Rough figures, taken from calculations and perturbed at random

compound  symmetry  system  method  remark  result
4H-SiC  -  B_C substitution  approximate HSE06  -  thermodynamic charge transition level (+1/0) from the valence band 0.02 eV
monoclinic HfO2  -  F on O's site next to interstitial N  approximate HSE06  F_O–N_i(-2) can rearrange into a lower defect; F_O–N_i can rearrange into a lower defect; at or just beyond a band edge in HSE06  transition level above valence band (-2/-4) 5.78 eV
bixbyite In2O3  -  Be on the In site  approximate HSE06  -  E(0/-1) − E_VBM 1.2 eV
α-Al2O3  -  extra O atom between lattice sites and the Y_Al substitutional defect on neighbouring sites  approximate HSE06  -  ε(+1/0) above the valence band maximum 1.64 eV
cubic Sc2O3  Ia-3  vacancy on the O site  approximate HSE06  at or just beyond a band edge in HSE06  transition level above valence band (-1/-2) 5.89 eV
beta-Ga2O3  -  single H interstitial and Be on the Ga sublattice side by side  approximate HSE06  -  (+1/0) level measured from the valence band maximum 0.86 eV
wurtzite ZnO  -  In at a site normally held by Zn paired with Ag substituting for Zn at nearest-neighbour distance  approximate HSE06  -  E(+1/0) − E_VBM 1.27 eV
α-quartz SiO2  -  F at an O site beside C on the O site  approximate HSE06  the host may rearrange around C_O–F_O(+3); C_O–F_O(+3) may not be converged; C_O–F_O(+1) has rearranged away from the named sites  +3/+1 charge-state transition energy above the VBM 1.18 eV
wurtzite GaN  -  nearest-neighbour pair of C at a site normally held by N and Mg occupying one Ga site  approximate HSE06  -  transition level for +2/-1 relative to the VBM 0.32 eV